Please note that all values here are machine-learned estimates of the indicated method's results, not actual calculations or measurements. Some random noise has been added.

System: vanadium in an interstitial position next to Ba incorporated on the W sublattice in 2H-WSe2 (P6_3/mmc, hexagonal); functional: surrogate HSE06 hybrid DFT; pair binding energy for neutral pair from neutral constituents (energy released on pairing): 1.84 eV.
If surrogate HSE06 hybrid DFT is used for a C_O-Auᵢ pair in beta-Ga₂O₃ (C2/m, monoclinic), the resulting binding energy E_b (neutral defects, energy released on pairing) is about -0.1 eV.
Turning to Sr on Cd's site next to interstitial Ti in zinc-blende CdTe (F-43m), the surrogate HSE06 hybrid DFT binding energy for neutral pair from neutral constituents (positive = bound) amounts to about 0.7 eV.
Based on surrogate HSE06 hybrid DFT, the E_b for neutral pair from neutral constituents (> 0 is attractive) for Bi on Si's site next to H on C's site in 4H-SiC (P63mc) is estimated at 4.5 eV.
In surrogate HSE06 hybrid DFT, the binding energy E$_{b}$ for neutral pair from neutral constituents (energy cost of separating the pair) associated with the As–Sc complex (As$_{S}$–Sc$_{i}$) in cubic ZnS is about 4.20 eV.
With the surrogate HSE06 hybrid DFT functional, the association energy (positive if bound) for neutral defects for a sulfur–manganese defect pair (SSb–MnGa) in GaSb-I works out to 0.53 eV.
For the (Ag_Al + B_i) complex in zinc-blende aluminium arsenide (F-43m, no. 216), surrogate HSE06 hybrid DFT gives the pair binding energy (> 0 is attractive) for neutral defects as 3.40 eV.
Method: surrogate HSE06 hybrid DFT; property: E_b (neutral pair from neutral constituents, positive if bound); structure: the niobium interstitial next to the silver interstitial in bixbyite indium oxide; value: 0.01 eV.
The binding energy (positive if they attract) (between neutral defects) for a pair made of an interstitial Ta atom and a Cd-for-Ce substitution (Ta_i–Cd_Ce) in ceria (CeO2), according to surrogate HSE06 hybrid DFT, is 3.7 eV.
With the surrogate HSE06 hybrid DFT functional, the E_bind (positive if bound) for neutral pair from neutral constituents for C on O's site next to interstitial Cu in Cu2O (Pn-3m) works out to 2.1 eV.
Property: pairing energy (neutral pair from neutral constituents, positive if bound); system: P on S's site next to interstitial vanadium in 2H-WS2 (P63/mmc); surrogate HSE06 hybrid DFT value: 1.94 eV.
The association energy for neutral pair from neutral constituents (positive if bound) that surrogate HSE06 hybrid DFT assigns to the (Va_Ga + Sc_i) complex in zincblende GaP is 5.5 eV.
The surrogate HSE06 hybrid DFT value of the binding energy (positive if they attract) (between neutral defects) for Bi on Ga's site next to interstitial Nb in zinc-blende GaSb (F-43m) is 0.39 eV.
[surrogate HSE06 hybrid DFT] The E_b for neutral pair from neutral constituents (positive if bound) for a nearest-neighbor Cd_In–Sb_P pair in InP is about 0.4 eV.
Method: surrogate HSE06 hybrid DFT; property: defect-pair binding energy (all species neutral, positive for attraction); structure: the F adatom and P occupying one Se site side by side in 1L MoSe2; value: 3.1 eV.
For the (Ru_Ga–Sc_i) defect complex in zincblende GaSb (F-43m, cubic), the binding energy (positive if they attract) (between neutral defects) expected from surrogate HSE06 hybrid DFT is about 1.3 eV.
[surrogate HSE06 hybrid DFT] The binding energy (positive if they attract) (between neutral defects) for a defect pair of substitutional Bi on the Ge site and Ti at an interstitial site (Bi_Ge–Ti_i) in quartz-type germania is about 3.1 eV.
We report the surrogate HSE06 hybrid DFT binding energy for neutral pair from neutral constituents (positive if bound) for the H–O complex (H_S–O_i) in 2H-molybdenum(IV) sulfide (P63/mmc, hexagonal) as 2.9 eV.
